Surrogate-model predictions

When I4/mmm Gd2BiO2(001) on P4/nmm CaHI(001) is calculated with estimated r²SCAN+rVV10 (remark: this method failed a lab check: work of separation), the work of separation is 0.78 J/m².

We ran estimated r²SCAN+rVV10 on Fm-3m Li2Te(111) covered by Pnma MoO3(100) and found that its work of separation is 0.65 J/m².

When R-3 BaSnF6(10-10) covered by I-43d Sc4C3(100) is calculated with estimated r²SCAN+rVV10, the work of separation is 2.68 J/m².

When R-3c Ni3C(01-12) on P63/mmc Cr2AlC(0001) is calculated with estimated r²SCAN+rVV10, the work of separation is 4.8 J/m².

When P6_3/mmc Cr2AlC(0001) covered by Pa-3 PdAs2(111) is calculated with estimated r²SCAN+rVV10, the work of separation is 3.62 J/m².

We ran estimated r²SCAN+rVV10 on R-3m KTbS2(10-14) on P4/nmm LaCuOSe(100) and found that its work of separation is 1.03 J/m².

When Pm-3m HfIr3(111) covered by Pm-3m SrTl(111) is calculated with estimated r²SCAN+rVV10, the work of separation is 2.92 J/m².

When I4/mmm Sr4As2O(001) covered by Cmce Bi2TeO6(010) is calculated with estimated r²SCAN+rVV10, the work of separation is 1.44 J/m².